# Machine-learning estimates for possibly hypothetical materials (not calculations)

compound	space group	method	result
ScHf3Ru4	R-3m	ML-r²SCAN	width of the hyperbolic region 0.000 eV
C8H7BrClNO	P21/c	ML-r2SCAN+rVV10 shifted to the HSE06 gap	direct optical absorption onset E_onset at 10 μm⁻¹ 4.25 eV